Estimates, from a fitted model

For each compound: ML-estimated elastic stiffness constant C11 [gigapascals]; ML-estimated melting point T_m [K]; ML-estimated room-temperature thermal conductivity [W/mK]; ML-estimated Debye temperature Θ_D [kelvins]; ML-estimated enthalpy of formation [eV/atom]
ZnCrPS5: 67, 1200, 1.99, 300, -0.69
Fe0.88Ni0.12: 190, 1600, 60, 420, -0.01
B2CCo2La: 280, 1900, 23.6, 490, -0.44
CrPdRu: 320, 1700, 31.5, 410, 0.00
ZrGaPd2 [Fm-3m]: 170, 1600, 7.6, 200, -0.77
BaPdO2: 120, 1800, 3.45, 250, -1.88
Al0.8Co6.12Pt0.2W0.88: 300, 1600, 18.4, 460, -0.12
Cs3ZrBr7: 21, 950, 0.379, 120, -1.97
Ho2Ti2O3.5S3.5: 210, 1800, 2.05, 360, -2.79